{"compound": "KY2BH12N2", "space_group": "Cmcm, orthorhombic", "method": "ML-HSE06 with spin-orbit coupling where it matters, averaged at 300 K, over all directions", "mean hole mass in HSE06 [mₑ]": 1.37}
{"compound": "(101)-oriented Ba6GaSn surface", "space_group": "I4/mmm, tetragonal", "method": "ML-DFT-r2SCAN", "work function [eV]": 2.29}
{"compound": "RbCuHgAs2", "space_group": "Cmme", "method": "ML-r2SCAN+rVV10", "hole mass [m_e]": 0.50}
{"compound": "(10-1)-oriented Ti4Te5 surface", "space_group": "P-1, triclinic", "method": "ML-rev-vdW-DF2", "work function [eV]": 4.38}
{"compound": "NiGa3O3", "space_group": "P4/mmm, tetragonal", "method": "ML-DFT-r2SCAN", "predicted band gap [eV]": 0.00}
{"compound": "a-Nb2O5–Al2O3–HfO2 (27.5 mol% Nb2O5, 25.2 mol% Al2O3, 47.3 mol% HfO2)", "method": "ML-r2SCAN+rVV10", "remark": "a learned potential made the glass", "formation energy [eV/atom]": -3.22}
{"compound": "potassium calcium niobate", "space_group": "I2_12_12_1, orthorhombic", "system": "neutral vacant oxygen site, O-rich", "method": "ML-DFT-r2SCAN", "defect formation energy [eV]": 4.85}
{"compound": "In0.25Ga0.75As0.3125Sb0.6875/In0.375Al0.625As0.4375Sb0.5625 on AlAs(001)", "method": "ML-HSE06 + SOC", "remark": "this method failed a lab check", "electron barrier from the first layer into the second [eV]": 0.12}
{"compound": "amorphous Si37Y32Mg22V9 oxynitride with 20% N", "method": "ML-r2SCAN+rVV10", "remark": "a learned potential made the glass", "Young's modulus [GPa]": 114}
{"compound": "Mg3CoCu2Sn4Sb3", "space_group": "I4/mmm, tetragonal", "method": "ML-DFT-r2SCAN", "energy of formation [eV per atom]": -0.07}
{"compound": "CoSn2O2(AsO4)2", "space_group": "P1, triclinic", "method": "ML-r2SCAN+U", "energy of formation [eV per atom]": -1.58}
{"compound": "Zn0.5Cd0.25Mg0.25S0.6875Se0.3125/GaAs1−xSbx (x = 0.25) heterostructure, (001) orientation, at the in-plane lattice constant of ZnSe", "method": "ML-HSE06 + SOC", "remark": "this method failed a lab check", "electron barrier from the first layer into the second [eV]": 0.04}